Estimates, from a fitted model

For each compound: ML-estimated volume per atom [Å³]; ML-estimated formation enthalpy [eV per atom]; ML-estimated linear thermal expansivity [10⁻⁶ K⁻¹]; ML-estimated thermal conductivity [W/(m K)]
V₂N 10.57, -0.95, 7.7, 31.6
Rb0.15Cs0.85FeMo2O8 18.08, -2.00, 14.4, 2.20
NaZrH6 9.36, -0.30, 21.4, 3.92
Al₃H₁₂WC₃N₅ 10.48, -0.42, 16.4, 4.04
Na₂MnH₄(IO₅)₂ 11.93, -1.10, 25.7, 1.12
AgGaH₄Sb₄O₁₀ 13.37, -1.29, 15.7, 1.07
Rb₃Zr₃IrC₆N₁₀ 18.78, -0.69, 11.9, 2.37
SrAl₆O₅N₂H₄ 10.99, -2.08, 7.6, 3.35
orthorhombic NaNdSe₂O₆ (#62) 14.82, -1.97, 21.2, 1.39
In₂CuIr 17.51, -0.20, 12.6, 20.2
Gd₂In₆B₄Pt 17.93, -0.37, 11.7, 17.2
BaZnSb₂ 30.2, -0.70, 16.2, 1.32
Ba₂Li₃Mn₅P₃O₁₈ 11.83, -2.59, 11.5, 2.18
Sr₂CaMoN₄ 17.28, -1.05, 11.9, 2.85
Na₂Ge₂SnS₆ 24.3, -0.73, 17.8, 1.11
Pr₂Mn₃Cu₉S₀.₀₇As₆.₉₃ 16.16, -0.45, 16.5, 3.12